Estimates for ideal, clean interfaces

ML-estimated r2SCAN+rVV10 predicts that the YGa2(10-11)/Bi2SiO5(110) interface (remark: this method failed a lab check: work of separation) has a separation work of 2.35 J/m^2.
ML-estimated r2SCAN+rVV10 predicts that Y(0001) on TiSi-ended Ti5Si3(0001) (Mn5Si3 structure) (remark: this method has passed no lab check, and failed one on pairs that react) has an ideal work of separation (W_sep) of 2.87 J/m^2.
ML-estimated r2SCAN+rVV10 gives I-42d AgGaTe2(110) on P-62m NaO(10-10) a separation work of 0.99 J/m^2.
ML-estimated r2SCAN+rVV10 gives the Ti3O(0001)/BeO(10-10) interface (remark: this method failed a lab check: work of separation) a separation work of 1.98 J/m^2.
ML-estimated r2SCAN+rVV10 gives the TaAs(103)/Pd7Se4(010) interface a separation work of 2.08 J/m^2.
ML-estimated r2SCAN+rVV10 gives the ZrIr3(100)/MnIr(101) interface a separation work of 5.22 J/m^2.
ML-estimated r2SCAN+rVV10 gives the Cu3Au(111)/Nb2C(01−11) interface (remark: this method has passed no lab check, and failed one on pairs that react) an ideal work of separation (W_sep) of 3.05 J/m^2.
ML-estimated r2SCAN+rVV10 predicts that P63/mmc WS2(0001) on P-3m1 BaMg2Bi2(0001) has a separation work of 0.38 J/m^2.
ML-estimated r2SCAN+rVV10 gives P63/mmc Hf(0001) on R-3m RbSmO2(0001) (remark: this method failed a lab check: work of separation) a separation work of 0.39 J/m^2.
ML-estimated r2SCAN+rVV10 predicts that the Th(100)/Y2C(10-14) interface has a separation work of 2.03 J/m^2.
ML-estimated r2SCAN+rVV10 predicts that the HfTe2(0001)/Zr5Si3(0001) interface has a separation work of 1.58 J/m^2.
ML-estimated r2SCAN+rVV10 gives the PtTe2(0001)/BaSnF6(11-20) interface (remark: this method failed a lab check: work of separation) a separation work of 0.24 J/m^2.
ML-estimated r2SCAN+rVV10 gives the BaB2Se6(001)/AgGaS2(101) interface a separation work of 0.29 J/m^2.
ML-estimated r2SCAN+rVV10 predicts that the Nb3B4(001)/La2SiO5(010) interface (remark: this method failed a lab check: work of separation) has a separation work of 1.3 J/m^2.
ML-estimated r2SCAN+rVV10 predicts that the YCu5(0001)/ScNi2(111) interface has a separation work of 4.23 J/m^2.
ML-estimated r2SCAN+rVV10 gives Cmc21 MoP2(010) on F-43m ZnTe(110) (remark: this method failed a lab check: work of separation) a separation work of 0.48 J/m^2.
ML-estimated r2SCAN+rVV10 gives the Cs2S(100)/ZnGa2S4(100) interface a separation work of 0.43 J/m^2.
ML-estimated r2SCAN+rVV10 predicts that P63/mmc Ru(10-10) on Pnma SrZnO2(001) (remark: this method failed a lab check: work of separation) has a separation work of 2.03 J/m^2.
ML-estimated r2SCAN+rVV10 gives the La(111)/LiTaO3(11−20) interface (remark: this method failed a lab check: a work of adhesion's change between two substrates) an ideal work of separation (W_sep) of 1.8 J/m^2.
ML-estimated r2SCAN+rVV10 predicts that Sn(100) on ZrSi(210) (FeB structure) (remark: this method has passed no lab check, and failed one on pairs that react) has an ideal work of separation (W_sep) of 1.64 J/m^2.
ML-estimated r2SCAN+rVV10 predicts that Cmcm BaPd(010) on P4mm BaTiO3(100) (remark: this method failed a lab check: work of separation) has a separation work of 1.23 J/m^2.
ML-estimated r2SCAN+rVV10 predicts that the CaSe(100)/SrTe(100) interface has a separation work of 0.33 J/m^2.
ML-estimated r2SCAN+rVV10 predicts that the Be(0001)/Li2SiO3(100) interface (remark: this method failed a lab check: a work of adhesion's change between two substrates) has an ideal work of separation (W_sep) of 0.46 J/m^2.
ML-estimated r2SCAN+rVV10 gives the CuAu(101)/rutile-type SiO2(110) interface (remark: this method failed a lab check: a work of adhesion's change between two substrates) an ideal work of separation (W_sep) of 0.7 J/m^2.